Surrogate-model predictions

Within ML-estimated HSE06, Hf occupying one Sr site as a nearest neighbour of one Mn atom in an interstitial position in antiferrodistortive SrTiO3 is found to have a binding energy (positive if they attract) (Hf_Sr(+2) + Mn_i(0) → Hf_Sr–Mn_i(+2)) of 0.36 eV. Within ML-predicted HSE06, the 1NN complex of Cr at an interstitial site with F occupying one O site in θ-Al2O3 in C2/m (remark: shallow levels aren't counted) is found to have a transition level below conduction band (+3/+2) of 4.52 eV. Within ML-estimated HSE06, a complex of In at a Hf site and a P atom occupying an O site in monoclinic HfO2 is found to have a binding energy of the pair in charge state -2 of 0.23 eV. Ba substituting for Ga next to Mg on the Ga site in zinc-blende GaAs in F-43m was studied in estimated HSE06, where its binding energy of the pair in charge state +1 equals 0.47 eV. Ta on Zr's site next to W on Zr's site in monoclinic ZrO2 in P21/c was studied in surrogate HSE06, where its energy released by the reaction Ta_Zr(0) + W_Zr(-1) + e⁻ → Ta_Zr–W_Zr(-2) equals 0.15 eV. A complex of silicon substituting for nitrogen and a gallium vacancy in hexagonal GaN was studied in ML-HSE06 (remark: shallow levels aren't counted), where its E_C − ε(+4/+3) equals 2.16 eV. Within estimated HSE06, a Hf atom occupying a Ga site beside Fe at a Ga site in β-Ga2O3 is found to have a binding energy of the complex formed via Fe_Ga(0) + Hf_Ga(+1) → Fe_Ga–Hf_Ga(+1) of 0.06 eV. A complex of a Br_Te substitution and Ge in place of one Cd atom in zinc-blende CdTe was studied in ML-predicted HSE06, where its equilibrium binding energy at mid-gap equals 0.3 eV. Substitutional La on the Al site and the Co interstitial on neighbouring sites in wurtzite AlN was studied in ML-estimated HSE06, where its E_B (neutral) equals 0.45 eV. The C_Si-Li_i pair in 4H-SiC in P63mc was studied in ML-predicted HSE06, where its binding energy associated with C_Si(0) + Li_i(+1) → C_Si–Li_i(+1) equals 0.56 eV. Within ML-HSE06, a nearest-neighbor pair of interstitial nitrogen and a La_Ga substitution in zinc-blende GaP is found to have an energy gain upon La_Ga(0) + N_i(-1) → La_Ga–N_i(-1) of 0.35 eV. Within estimated HSE06, B on C's site next to interstitial Co in C in Fd-3m (remark: shallow levels aren't counted) is found to have a location of ε(0/-1) above the valence band edge of 5.14 eV. Hf atom at an interstitial site, q = +2 in rhombohedral LaAlO3 was studied in ML-predicted r2SCAN, where its migration enthalpy equals 1.63 eV. Within ML-estimated HSE06, H in interstitial configuration carrying total charge -1 in MoS2 (bulk 2H) is found to have a migration barrier of 0.72 eV. Within surrogate HSE06, Cd on In's site next to F on P's site in zinc-blende InP in F-43m is found to have a binding energy with pair and constituents neutral of 1.77 eV. Within ML-HSE06, one O atom in an interstitial position paired with Zr on the W sublattice at nearest-neighbour distance in 2H-WSe2 in P63/mmc is found to have a pair binding energy at total charge -1 of 0.46 eV. The vanadium interstitial paired with a La-on-Ti substitution in rutile TiO2 in #136 was studied in ML-HSE06 (remark: shallow levels aren't counted), where its transition level above valence band (+2/+1) equals 2.01 eV. Within ML-predicted HSE06, an interstitial Cl atom as a nearest neighbour of Mo on the Si sublattice in diamond cubic Si in Fd-3m is found to have a defect-pair binding energy for Mo_Si(0) + Cl_i(+1) → Mo_Si–Cl_i(+1) of 0.97 eV. Within estimated HSE06, As on Zn's site next to interstitial vanadium (V, which isn't a vacancy) in InGaZnO4 in P2/m (an ordered alloy) is found to have a binding energy (positive if they attract) (between neutral defects) of 1.01 eV. Within ML-predicted HSE06, the O interstitial next to interstitial K in diamond-cubic Ge is found to have a binding energy of the +1 complex of 0.39 eV. The +2 state of mobile interstitial Mo in GeO2 in P3121 (α-quartz) was studied in ML-r2SCAN, where its kinetic barrier to long-range diffusion equals 1.08 eV. The first-neighbour pair formed by the Sr_Sn substitutional defect and the Cd-on-Sn substitution in alpha-SnO was studied in surrogate HSE06, where its binding energy, neutral complex from neutral partners equals 0.07 eV. Within ML-estimated r2SCAN, the +2 state of Ti in interstitial configuration in SnO2 in P42/mnm (rutile) is found to have an energy barrier for diffusion (excluding formation) of 1.16 eV. Within ML-HSE06, N substituting for O paired with Cl at a site normally held by O at nearest-neighbour distance in bixbyite In2O3 is found to have a charge-neutral pair binding energy of 1.27 eV. The nearest-neighbour pair of the C-on-Hf substitution and an extra H atom between lattice sites in hafnon, HfSiO4 was studied in estimated HSE06, where its complex binding energy with E_F at the conduction band's bottom equals 1.04 eV. Within ML-predicted HSE06, As on Si's site next to interstitial Cu in low quartz (SiO2) is found to have a pair binding energy (As_Si(+1) + Cu_i(+1) → As_Si–Cu_i(+2)) of -1.22 eV. Si interstitial in the 0 charge state in ZnO (wurtzite) was studied in estimated r2SCAN, where its kinetic barrier to long-range diffusion equals 0.95 eV. Within surrogate HSE06, substitutional Ti on the Hf sublattice beside Fe substituting for Hf in HfZrO4 in Pc (an ordered alloy) is found to have a binding energy (positive if they attract) (Fe_Hf(+1) + Ti_Hf(0) → Fe_Hf–Ti_Hf(+1)) of 0.14 eV. Within surrogate HSE06, Ti_Ga with a neighbouring V_Ga with charge 0 in GaSb in F-43m (zinc-blende) is found to have a hopping barrier for long-range diffusion of 1.72 eV.